# Approximate values from a learned model for possibly hypothetical materials (not first-principles results)

We ran ML-r2SCAN+U and HSE06 on Nd$_{3}$GaO$_{6}$ (Cmc2$_{1}$) and found that its hydrostatic piezoelectric strain coefficient (magnitude) is 0.5 pC/N.
We ran ML-r2SCAN on BiPdNbO$_{6}$ (P312) and found that its hydrostatic piezoelectric strain coefficient (magnitude) is 0.6 pC/N.
We ran ML-r2SCAN on CsZn4Sb3O12 (#146) and found that its hydrostatic piezoelectric strain coefficient (magnitude) is 0.4 pC/N.
We ran ML-r2SCAN on Ca$_{3}$Ho$_{4}$O$_{9}$ (R32) and found that its hydrostatic piezoelectric strain coefficient (magnitude) is 0.2 pC/N.
When AgBiO2 (Pc) is calculated with ML-r2SCAN, the hydrostatic piezoelectric strain coefficient (magnitude) is 26.3 pC/N.
We ran ML-r2SCAN on Na3V5O14 (P31m) and found that its hydrostatic piezoelectric strain coefficient (magnitude) is 15.7 pC/N.
We ran ML-r2SCAN on MgBe$_{3}$Te$_{4}$ (Cm) and found that its hydrostatic piezoelectric strain coefficient (magnitude) is 0.4 pC/N.
We ran ML-r2SCAN on CuScNiS$_{2}$ (Cmc2$_{1}$) and found that its hydrostatic piezoelectric strain coefficient (magnitude) is 1.6 pC/N.
We ran ML-r2SCAN on H$_{3}$P$_{11}$ (Cm) and found that its hydrostatic piezoelectric strain coefficient (magnitude) is 3.8 pC/N.
We ran ML-r2SCAN on MgAsBiO$_{4}$ (I-4) and found that its hydrostatic piezoelectric strain coefficient (magnitude) is 1.9 pC/N.
When Be$_{3}$Al$_{2}$P$_{4}$ (I-42m) is calculated with ML-r2SCAN+rVV10 and r2SCAN, the hydrostatic piezoelectric strain coefficient (magnitude) is 0.0 pC/N.
We ran ML-r2SCAN on CaAlON (Pca2$_{1}$) and found that its hydrostatic piezoelectric strain coefficient (magnitude) is 2.4 pC/N.
We ran ML-r2SCAN on Sr$_{3}$Pr$_{4}$O$_{9}$ (R3) and found that its hydrostatic piezoelectric strain coefficient (magnitude) is 3.0 pC/N.
When ZnFe2SiO4 (Cm) is calculated with ML-r2SCAN+U and HSE06, the hydrostatic piezoelectric strain coefficient (magnitude) is 3.4 pC/N.
We ran ML-r2SCAN+rVV10 and r2SCAN on Al$_{7}$GaP$_{8}$ (F-43m) and found that its hydrostatic piezoelectric strain coefficient (magnitude) is 0.0 pC/N.
We ran ML-r2SCAN on TbInSe3 (Pna21) and found that its hydrostatic piezoelectric strain coefficient (magnitude) is 1.7 pC/N.
When BeCd$_{2}$Se$_{3}$ (R32) is calculated with ML-r2SCAN, the hydrostatic piezoelectric strain coefficient (magnitude) is 0.2 pC/N.
We ran ML-r2SCAN on LaY$_{3}$Sc$_{4}$O$_{12}$ (Pm) and found that its hydrostatic piezoelectric strain coefficient (magnitude) is 0.8 pC/N.
When Be$_{4}$Pb$_{2}$O$_{7}$(OH)$_{2}$ (Cmc2$_{1}$) is calculated with ML-r2SCAN, the hydrostatic piezoelectric strain coefficient (magnitude) is 6.0 pC/N.
When Be4Ir2O7(OH)2 (Cmc21) is calculated with ML-r2SCAN, the hydrostatic piezoelectric strain coefficient (magnitude) is 4.0 pC/N.
When Zn(O2)2F2 (Pca21) is calculated with ML-r2SCAN+rVV10 and HSE06, the hydrostatic piezoelectric strain coefficient (magnitude) is 1.6 pC/N.
When AgCd$_{2}$AlSe$_{2}$O$_{2}$ (Cm) is calculated with ML-r2SCAN+rVV10 and r2SCAN, the hydrostatic piezoelectric strain coefficient (magnitude) is 4.2 pC/N.
We ran ML-r2SCAN+rVV10 and r2SCAN on MgAlAsTe (R3m) and found that its hydrostatic piezoelectric strain coefficient (magnitude) is 0.3 pC/N.
We ran ML-r2SCAN on Nb3S7F (Cm) and found that its hydrostatic piezoelectric strain coefficient (magnitude) is 5.5 pC/N.
When RhSbTe (P222$_{1}$) is calculated with ML-r2SCAN, the hydrostatic piezoelectric strain coefficient (magnitude) is 0.0 pC/N.
When CaAs2S4 (P1) is calculated with ML-r2SCAN+rVV10 and r2SCAN, the hydrostatic piezoelectric strain coefficient (magnitude) is 15.8 pC/N.
When HfRhSb (F-43m) is calculated with ML-r2SCAN, the hydrostatic piezoelectric strain coefficient (magnitude) is 0.0 pC/N.
When LiGeBiO$_{4}$ (I-4) is calculated with ML-r2SCAN, the hydrostatic piezoelectric strain coefficient (magnitude) is 0.3 pC/N.
We ran ML-r2SCAN+rVV10 and r2SCAN on RbTmSiS$_{4}$ (P2$_{1}$2$_{1}$2$_{1}$) and found that its hydrostatic piezoelectric strain coefficient (magnitude) is 0.1 pC/N.
When MnInAlF$_{6}$ (P312) is calculated with ML-r2SCAN+U and HSE06, the hydrostatic piezoelectric strain coefficient (magnitude) is 0.1 pC/N.
When Sr$_{4}$TlCu$_{2}$As$_{2}$P$_{17}$ (P2$_{1}$) is calculated with ML-r2SCAN+rVV10 and r2SCAN, the hydrostatic piezoelectric strain coefficient (magnitude) is 2.8 pC/N.
When BaAl$_{2}$SiSe$_{6}$ (P1) is calculated with ML-r2SCAN, the hydrostatic piezoelectric strain coefficient (magnitude) is 7.1 pC/N.